Estimated by a model fitted to DFT

[ML-r²SCAN+rVV10] hexagonal Ti2GaC (0001) grown on monoclinic Pd7Se2 (100): W_sep = 4.42 J m⁻²
[ML-r²SCAN+rVV10] ruthenium diboride-type ruthenium diboride (110)/nickel (111) interface (remark: this method has passed no lab check, and failed one on pairs that react): W_sep = 4.35 J m⁻²
[ML-r²SCAN+rVV10] tetragonal HfSiS (001) grown on tetragonal pentamolybdenum trisilicide (110): W_sep = 1.53 J m⁻²
[ML-r²SCAN+rVV10] hexagonal ruthenium (10-10) grown on tetragonal dititanium nitride (111): W_sep = 5.49 J m⁻²
[ML-r²SCAN+rVV10] orthorhombic cobalt monoboride (001) grown on β-Ta2N (0001): W_sep = 6.89 J m⁻²
[ML-r²SCAN+rVV10] tetragonal barium peroxide (001) grown on rhombohedral NaErS2 (10-14): W_sep = 1.15 J m⁻²
[ML-r²SCAN+rVV10] Pm-3m HfRu(110) on Fd-3m Ti2C(110): W_sep = 3.68 J m⁻²
[ML-r²SCAN+rVV10] C2/m CoGe(110) on Pnma PbBr2(001) (remark: this method failed a lab check: work of separation): W_sep = 0.68 J m⁻²
[ML-r²SCAN+rVV10] C15 YRh2 (100) grown on monoclinic AlGa3N4 (010) [wurtzite (11-20)] (remark: this method failed a lab check: work of separation): W_sep = 2.48 J m⁻²
[ML-r²SCAN+rVV10] tetragonal magnesium silicon arsenide (101) grown on cubic sodium bromide (110): W_sep = 0.43 J m⁻²
[ML-r²SCAN+rVV10] tetragonal HfSiS (001) grown on orthorhombic gold(III) oxide (110) (remark: this method failed a lab check: work of separation): W_sep = 1.88 J m⁻²
[ML-r²SCAN+rVV10] Cmmm Ta5B6(010) on I4/mmm TaNi2(112): W_sep = 5.86 J m⁻²
[ML-r²SCAN+rVV10] orthorhombic hafnium monosilicide (001) grown on tetragonal Ir3Si (101): W_sep = 3.95 J m⁻²
[ML-r²SCAN+rVV10] trigonal samarium oxysulfide (0001) grown on rhombohedral thallium(I) oxide (0001): W_sep = 0.43 J m⁻²
[ML-r²SCAN+rVV10] hexagonal hafnium diboride (10-11) grown on orthorhombic YGe3 (001): W_sep = 2.41 J m⁻²
[ML-r²SCAN+rVV10] WC-type molybdenum phosphide (0001) grown on bcc niobium (100): W_sep = 4.9 J m⁻²